ML-HSE06 predicts that a C-for-P substitution in Na<sub>3</sub>BP<sub>2</sub> (P2<sub>1</sub>/c, No. 14) (remark: further charges may be stable) has a (-/0) level relative to the valence band maximum of 0.92 eV.
ML-r2SCAN predicts that Fr2NaScF6 (Fm-3m) has a hole mass of 9.1 mₑ.
ML-RPBE gives the Pd<sub>2</sub>C<sub>3</sub>(100) surface (I-43d, No. 220) a DFT-RPBE adsorption energy E<sub>ads</sub> of H of -0.12 eV.
an ML model of a learned potential predicts that a-Ge<sub>24</sub>Y<sub>15.3</sub>O<sub>40</sub>N<sub>20.6</sub> has a density ρ of 4.60 g/cc.
ML-r²SCAN+rVV10 predicts that the (001) surface of CeTa8InTe4 (Cmcm) has a surface energy of 0.36 J m⁻².
ML-r2SCAN gives a-Zr<sub>14.1</sub>Al<sub>12.3</sub>Ga<sub>10.8</sub>O<sub>62.8</sub> (remark: a learned potential made the glass) a dielectric constant κ (static) of 14.9.
ML-r2SCAN gives La4Al3Ni9 (Cmcm) an enthalpy of formation of -0.43 eV/atom.
ML-GW (G0W0@r²SCAN) predicts that Cu<sub>2</sub>MgGeSeS<sub>3</sub> (Cm, No. 8) has a predicted energy band gap of 1.45 eV.